A fitted model's guesses for known or invented materials (not calculations).

ML-r2SCAN+rVV10 run on C9H5N3 [#14] finished: energy offset of the second conduction band from the first = 0.00 eV
ML-r2SCAN+rVV10 run on CsTlY2S4 [P-6m2] finished: energy offset of the second conduction band from the first = 0.14 eV
ML-r²SCAN run on Rb2Zr(PO4)2 [#147] finished: energy offset of the second conduction band from the first = 0.05 eV
ML-r²SCAN run on GdGeO3 [#162] finished: energy offset of the second conduction band from the first = 0.92 eV
ML-r²SCAN run on Ba3GeS4 [P4/mmm] finished: energy offset of the second conduction band from the first = 0.30 eV
ML-r²SCAN run on CuNbCO5 [#61] finished: energy offset of the second conduction band from the first = 0.00 eV
ML-r²SCAN run on HgTcO4I [#12] finished: energy offset of the second conduction band from the first = 0.09 eV
ML-r2SCAN+rVV10 run on NH4PbCl3 [Pnma] finished: energy offset of the second conduction band from the first = 0.06 eV
ML-r2SCAN+rVV10 run on O4H6B12Cs2I12N2 [#19] finished: energy offset of the second conduction band from the first = 0.07 eV
ML-r²SCAN run on Cu2SnGeS4 [#31] finished: energy offset of the second conduction band from the first = 0.03 eV
ML-r²SCAN run on RaTiCl6 [R-3m] finished: energy offset of the second conduction band from the first = 0.00 eV
ML-r²SCAN run on Li4Ta4Co4NiGe5 [#2] finished: energy offset of the second conduction band from the first = 0.12 eV